According to ML-r2SCAN+rVV10, orthorhombic dysprosium orthogallate [Pnma] has an electron effective mass of 0.41 mₑ. According to ML-DFT-r2SCAN, KThReN4 [P21/m] has an electron effective mass of 1.55 mₑ. At the ML-r2SCAN+rVV10 level, monoclinic Na₂Sr₆In₃Sb₃S₂₁ [Pm] shows an electron effective mass of 1.30 mₑ. At the ML-r2SCAN+rVV10 level, Ra2SbCl [R-3m] shows an electron effective mass of 0.41 mₑ. At the ML-r2SCAN+rVV10 level, triclinic ordered AgAs₂P₂S₃Br₀.₅Cl₀.₅ [P-1] shows an electron effective mass of 1.83 mₑ. At the ML-r2SCAN+rVV10 level, orthorhombic C₂H₈NO₃P [P2₁2₁2₁] shows an electron effective mass of 0.99 mₑ. At the ML-r2SCAN+rVV10 level, monoclinic MgAlSbTe [Pc] shows an electron effective mass of 0.38 mₑ. At the ML-r2SCAN+rVV10 level, monoclinic K₂LaO₂Cl₄ [C2/m] shows an electron effective mass of 21.7 mₑ. According to ML-DFT-r2SCAN, orthorhombic CaGaON [Pca2₁] has an electron effective mass of 0.33 mₑ. At the ML-DFT-r2SCAN level, tetragonal Li₃LaRh₂O₆ [P4₁22] shows an electron effective mass of 2.20 mₑ. According to ML-r2SCAN+rVV10, tetragonal Na₂AlGaTeH₆ [I4₁/amd] has an electron effective mass of 0.46 mₑ. At the ML-DFT-r2SCAN level, triclinic Ag₃HgNbO₄ [P1] shows an electron effective mass of 0.69 mₑ. According to ML-r2SCAN+rVV10, orthorhombic ordered Ba₀.₇₅Sr₀.₂₅O₂ [Cmmm] has an electron effective mass of 0.77 mₑ. At the ML-r2SCAN+rVV10 level, triclinic C₂₆H₃₆P₄O₆ [P-1] shows an electron effective mass of 6.5 mₑ. According to ML-r2SCAN+rVV10, monoclinic C₄H₁₄I₂F₂O [C2/c] has an electron effective mass of 1.52 mₑ. At the ML-r2SCAN+U level, monoclinic Tl₃Ba₂UO₆ [C2/m] shows an electron effective mass of 1.41 mₑ.